Surrogate-model predictions

tetragonal Pr2O2Te(101) deposited on orthorhombic BaCu2S2(101) by ML-predicted r2SCAN+rVV10 -> work of separation 0.94 J/m²
tetragonal Mo3B2(201) deposited on rhombohedral CsGeI3(11-20) by ML-predicted r2SCAN+rVV10 (remark: this method failed a lab check: work of separation) -> work of separation 1.51 J/m²
cubic ErMg(111) deposited on hexagonal SrAgP(0001) by ML-predicted r2SCAN+rVV10 (remark: this method failed a lab check: work of separation) -> work of separation 2.19 J/m²
cubic TbTe(100) deposited on tetragonal Zr2Si(101) by ML-predicted r2SCAN+rVV10 -> work of separation 1.61 J/m²
Pnma NiGe(101) on Pnma SrCaGe(001) by ML-predicted r2SCAN+rVV10 (remark: this method failed a lab check: work of separation) -> work of separation 1.76 J/m²
cubic Ar(111) deposited on tetragonal Li2CN2(101) by ML-predicted r2SCAN+rVV10 -> work of separation 0.1 J/m²
Ba(110)/TaN-terminated TaN(0001) (ε-TaN type) interface by ML-predicted r2SCAN+rVV10 (remark: this method has passed no lab check, and failed one on pairs that react) -> work of separation 2.62 J/m²
hexagonal NbGe2(10-10) deposited on cubic Lu2Ti2O7(110) by ML-predicted r2SCAN+rVV10 (remark: this method failed a lab check: work of separation) -> work of separation 1.48 J/m²
hexagonal MoP(10-10) deposited on tetragonal Hf3Si2(100) by ML-predicted r2SCAN+rVV10 -> work of separation 3.3 J/m²
cubic Co2MnSn(111) deposited on hexagonal Nb2AlC(0001) by ML-predicted r2SCAN+rVV10 -> work of separation 5 J/m²
Cmcm Fe3Al2Si4(010) on Pm-3m VTc(110) by ML-predicted r2SCAN+rVV10 -> work of separation 3.79 J/m²
hexagonal NbGe2(10-10) deposited on hexagonal YCo5(10-10) by ML-predicted r2SCAN+rVV10 -> work of separation 4.05 J/m²
cubic Au(100) deposited on cubic Mg2GeO4(111) by ML-predicted r2SCAN+rVV10 (remark: this method failed a lab check: work of separation) -> work of separation 1.44 J/m²
Cd(0001)/rock salt-type BaO(001) interface by ML-predicted r2SCAN+rVV10 (remark: this method failed a lab check: a work of adhesion's change between two substrates) -> work of separation 0.66 J/m²
cubic CoSi2(111) deposited on orthorhombic ScAlN2(110) [wurtzite (10-10)] by ML-predicted r2SCAN+rVV10 (remark: this method failed a lab check: work of separation) -> work of separation 1.93 J/m²
Cu3Au(111)/rock salt-type VC(001) interface by ML-predicted r2SCAN+rVV10 (remark: this method has passed no lab check, and failed one on pairs that react) -> work of separation 2.18 J/m²
tetragonal Mo3B2(100) deposited on cubic SrS(100) by ML-predicted r2SCAN+rVV10 (remark: this method failed a lab check: work of separation) -> work of separation 1.62 J/m²
hexagonal TaGe2(10-11) deposited on orthorhombic LaBO3(100) by ML-predicted r2SCAN+rVV10 (remark: this method failed a lab check: work of separation) -> work of separation 1.24 J/m²
cubic ScAl3(111) deposited on TiSi2(010) [Cmcm] by ML-predicted r2SCAN+rVV10 -> work of separation 2.82 J/m²
monoclinic Cu2GeS3(010) deposited on monoclinic Cu2SnS3(010) by ML-predicted r2SCAN+rVV10 -> work of separation 1.31 J/m²
cubic SrHg(100) deposited on cubic Mg2Ge(111) by ML-predicted r2SCAN+rVV10 (remark: this method failed a lab check: work of separation) -> work of separation 1.2 J/m²
La(001)/TaN(11−20) (ε-TaN type) interface by ML-predicted r2SCAN+rVV10 (remark: this method has passed no lab check, and failed one on pairs that react) -> work of separation 2.6 J/m²
Pm-3m YPd3(110) on I4/mmm Ba2ZrO4(001) by ML-predicted r2SCAN+rVV10 (remark: this method failed a lab check: work of separation) -> work of separation 1.13 J/m²
hexagonal ZrB2(10-11) deposited on cubic Si(110) by ML-predicted r2SCAN+rVV10 (remark: this method failed a lab check: work of separation) -> work of separation 2.8 J/m²